Approximate values from a learned model for materials that may not exist (not calculations)

We ran ML-r2SCAN with HSE06 band edges on iridium on the vanadium site in calcium metavanadate (P-31m) (remark: further charges may be stable) and found that its (+1/0) charge transition level above the VBM is 1.54 eV.
When Zn on Te's site in ZnBe3Te4 (P-43m) is calculated with ML-r2SCAN with HSE06 band edges (remark: further charges may be stable), the (+1/0) charge transition level above the VBM is 1.13 eV.
We ran ML-r2SCAN with HSE06 band edges on an aluminum vacancy in ordered Ga0.2Al0.8P (Imm2) (remark: further charges may be stable) and found that its (+1/0) charge transition level above the VBM is 0.94 eV.
When bromine on the sulfur site in Zn4(P2S6)3 (C2/m) is calculated with ML-DD-RSH-CAM (remark: further charges may be stable), the (+1/0) charge transition level above the VBM is 1.97 eV.
When a bromine vacancy in SnV2Br6 (P222_1) is calculated with ML-r2SCAN+rVV10 with HSE06 band edges (remark: further charges may be stable), the (+1/0) charge transition level above the VBM is 1.38 eV.
We ran ML-HSE06 hybrid DFT on nitrogen on the oxygen site in YInTeO6 (P-31c) (remark: further charges may be stable) and found that its (+1/0) charge transition level above the VBM is 1.37 eV.
We ran ML-HSE06 hybrid DFT on a native gold interstitial in Au3TaSe4 (P-43m) (remark: further charges may be stable) and found that its (+1/0) charge transition level above the VBM is 1.13 eV.
We ran ML-r2SCAN+rVV10 with HSE06 band edges on chlorine on the sulfur site in Rb2Si2BiAsS8 (P2_1/c) (remark: further charges may be stable) and found that its (+1/0) charge transition level above the VBM is 1.91 eV.
When Sr on Al's site in SrLaCuAlO5 (Pbcm) is calculated with ML-HSE06 hybrid DFT (remark: further charges may be stable), the (+1/0) charge transition level above the VBM is 0.21 eV.
When Cr on Cu's site in CuSbS3 (R-3) is calculated with ML-HSE06 hybrid DFT (remark: further charges may be stable), the (+1/0) charge transition level above the VBM is 0.78 eV.
We ran ML-r2SCAN with HSE06 band edges on strontium on the cesium site in cesium tetrafluoroborate (Pnma) (remark: further charges may be stable) and found that its (+1/0) charge transition level above the VBM is 8.44 eV.
We ran ML-DD-RSH-CAM on a native oxygen interstitial in Sr4OF6 (Cm) (remark: further charges may be stable) and found that its (+1/0) charge transition level above the VBM is 2.78 eV.